Surrogate-model predictions

CaF2 (space group Fm-3m), defect pair of a Ba-for-Ca substitution and a K-for-Ca substitution
functional: ML-predicted HSE06 hybrid DFT
binding energy (positive if they attract) (Fermi level at mid-gap): 0.16 eV

w-AlN, defect pair of a Na-for-Al substitution and a Zn-for-Al substitution
functional: ML-HSE06 hybrid DFT
binding energy (positive if they attract) (Na_Al(+1) + Zn_Al(0) → Na_Al–Zn_Al(+1)): 0.43 eV